# Neural-network predictions (not first-principles results)

ML-DFT (PBEsol) run on Ba₆ZnGa₈Pt₃ (011̄1) surface (No. 164) finished: work function φ = 2.67 eV
an ML model of the study of adsorption in HSE06 (starting from r2SCAN's structures) run on Ca₄Be₃Zn₆Ni₆Ag₁₄ (331) surface (No. 225) finished: H₂O adsorption energy (HSE06) = -0.74 eV
ML-DFT (r2SCAN) run on amorphous SiO₂/HfO₂ with a mixed-oxide dipole layer (75% Eu, 25% Cs) (remark: a learned potential made the glass; this method failed a lab check; the HfO2 is largely crystalline) finished: ΔVt = -0.820 V
ML-DFT (r2SCAN) run on Ti4GaCuC6 (Cmmm), (221) surface finished: surface formation energy = 1.45 J m-2
ML-r2SCAN+rVV10 run on Sr24GeBi7Te8 (C2/m) finished: ΔHf = -1.30 eV per atom
ML-DFT (r2SCAN) run on Sr₃MgGe₂ (121) surface (No. 72), from the bulk band edges finished: ionization potential = 2.43 eV
an ML model of a dielectric-dependent hybrid + spin-orbit coupling run on β-Al₀.₂₅In₀.₂₅Ga₁.₅O₃/β-Al₁.₂₅Lu₀.₂₅Sc₀.₅O₃ heterojunction, pseudomorphic on β-Ga₂O₃(001) (remark: this method failed a lab check) finished: band offset CBM(β-Al₁.₂₅Lu₀.₂₅Sc₀.₅O₃) − CBM(β-Al₀.₂₅In₀.₂₅Ga₁.₅O₃) = 1.74 eV
ML-r2SCAN+rVV10 with HSE06 band edges run on tetragonal ZrO₂(100)/hexagonal Zr₂N₂S(0001) finished: band offset VBM(ZrO₂) − VBM(Zr₂N₂S) = -2.34 eV
ML-hybrid DFT (HSE06) run on Sc₂SeS₂ (No. 71), F_Se center (remark: further charges may be stable) finished: ε(+/0) − Ev = 2.13 eV
ML-DFT (r2SCAN) run on silver, dilute Mo impurity finished: heat of solution with respect to the pure elemental solute = 2.63 eV
ML-r2SCAN+rVV10 run on non-crystalline Bi₀.₅₁Zr₀.₁₉W₀.₁₆Ti₀.₁₄O₁.₉₀₅ (remark: a learned potential made the glass) finished: Young's modulus = 62 GPa
ML-DFT (r2SCAN) run on zinc chromate (No. 13), Va_O⁰ center, O-rich conditions finished: formation energy E_f = 1.80 eV